* ordered Ba0.5Sr0.5Cd2Sb2 [I4/mmm], interstitial Ba diffusion, ion charge: 2, path: the easiest: ML-HSE06 on a learned potential's paths migration barrier 0.78 eV
* Fd-3m LuRh2 (110)/F-43m silicon carbide (110): ML-r2SCAN+rVV10 (remark: this method failed a lab check) interfacial work of separation 3.60 J/m2
* Cs2KFeF6 [Fm-3m], (111) surface, from the bulk band edges: ML-HSE06 IP 6.30 eV
* C3N3Ta5 [Pma2]: ML-r2SCAN bulk modulus B 330 GPa
* BaSe [P63/mmc]: ML-HSEsol estimated bandgap 2.68 eV
* amorphous aluminum-tellurium-selenium (17 at.% Al, 71 at.% Te and 12 at.% Se): ML-HSE06 (remark: a learned potential made the glass) estimated band gap excluding tail states 1.36 eV
* CaCuF5 [C2/c]: ML-r2SCAN+D4 estimated bandgap 1.46 eV
* Ga4Ru4Sr3 [C2/m]: ML-r2SCAN bulk modulus B 76 GPa
* CaAl2Se4 [Fddd], N on Se's site: ML-HSE06 (remark: further charges may be stable) acceptor ionization energy (-/0) 0.75 eV
* ordered CoTe0.5S1.5 [P1]: ML-r2SCAN, quasi-harmonic to first order mean linear thermal expansion coefficient at 300 K from r2SCAN 10.9 ppm/K
* single-layer tungsten disulfide–a-LaO0.6N0.6 interface: ML-r2SCAN with hybrid band edges (remark: a learned potential made the glass; this method failed a lab check) electron tunneling barrier 1.65 eV
* SiV12Zn3 [Pmmm]: ML-r2SCAN Drude plasma energy ħΩ_p 2.06 eV
* BH8N4NaO4 [C2/c]: ML-r2SCAN+rVV10 (remark: without LO-TO splitting) ω_max(Γ) 3644 cm-1
* B4CsO6 [C2/c]: ML-r2SCAN average electron effective mass 1.51 m0
* C2SeSnV4 [P-6m2], Vac_Sn migration, path: the easiest: ML-r2SCAN on a learned potential's paths migration barrier 0.72 eV
* β-In0.5Al0.5GaO3/β-Ga1.25Al0.75O3 interface, coherently strained to (010)-oriented β-Al0.25In0.25Ga1.5O3: an ML model of a dielectric-dependent hybrid+SOC (remark: this method failed a lab check) valence-band edge of β-Al0.5In0.5GaO3 above that of β-Al0.75Ga1.25O3 0.16 eV